## amorphous Si41La28Mg24N7 oxynitride with 8% N
ML-r2SCAN+rVV10 results
remark: a learned potential made the glass
ΔEf: -3.1 eV/atom